Ra6HfCuAs2O14 (Pc, No. 7) / ML-DFT (r2SCAN) / estimated band gap 1.23 eV
MgFeSi2O6 (C2/c), (110) surface, from the bulk band edges / ML-r2SCAN+U / ionization potential 5.75 eV